Surrogate-model predictions

estimated HSE06 predicts that N on Si's site next to Sb on C's site in 4H-SiC has a binding energy of the complex formed via N_Si(+1) + Sb_C(+1) → N_Si–Sb_C(+2) of 0.83 eV.